Machine-learning estimates, not calculations

Crystal	Symmetry	System	Functional	Remark	Result
cubic GaAs	-	Si_Ga-Ta_Ga complex	ML-estimated HSE06	-	binding energy evaluated at the conduction band's bottom 0.09 eV
alpha-quartz SiO2	P3221	P on O's site next to a vacancy of Si	ML-HSE06	shallow levels aren't counted	E_C − ε(-1/-3) 1.81 eV
crystalline InGaZnO4, with Ga and Zn ordered in rows	-	single Ga vacancy and substitutional Si on the Ga site side by side	ML-estimated HSE06	-	energy lowering upon pairing, Si_Ga(+1) + v_Ga(0) → Si_Ga–v_Ga(+1) 0.59 eV
wurtzite GaN	P63mc	nearest-neighbor pair of a Ga interstitial and Se replacing a N atom	ML-estimated HSE06	-	neutral complex dissociation energy -0.15 eV